Estimates, from a fitted model

For each compound: ML-estimated melting point T_m [K]; ML-estimated formation enthalpy [eV atom⁻¹]; ML-estimated atomic volume [Å³ per atom]; ML-estimated indentation hardness [GPa]; ML-estimated Debye temperature [kelvins]
WF4 is 700, -2.44, 13.07, 4.08, 255
VI₅ is 490, -0.35, 38.3, 0.84, 102
Sn₀.₀₄Pb₀.₉₆Se is 1300, -0.50, 28.7, 0.51, 169
Sc₂Tm is 1700, -0.12, 26.6, 0.77, 257
Rb₄ZnSb₂Cl₁₂ is 700, -1.60, 30.4, 0.82, 168
LiGaH4 is 340, -0.14, 11.98, 1.27, 294
In₂Fe is 950, 0.03, 18.82, 3.07, 261
Co₂₄Pt₇₆ is 1800, -0.09, 14.12, 1.97, 277
PbO₁.₃₇₇₆S₀.₅₉₀₄ is 1100, -1.22, 18.48, 1.73, 193
Rb₃CdBr₅ is 810, -1.76, 36.6, 0.330, 129
LiBrO₃ is 570, -0.74, 13.27, 2.56, 322
Lu₂₆Te₈In₉ is 1800, -0.81, 26.7, 3.54, 200
LaAlS₃ is 1500, -1.94, 21.0, 3.27, 342
YMoNi₁₁ is 1600, -0.15, 12.35, 4.80, 398
CuMnSiO4 is 1400, -2.20, 10.97, 7.7, 481
TaO₄ is 1000, -2.03, 14.04, 5.9, 292